At the ML-r²SCAN level, Ca2P2S6 in P2_1/c shows an elastic stiffness constant C12 of 22 GPa.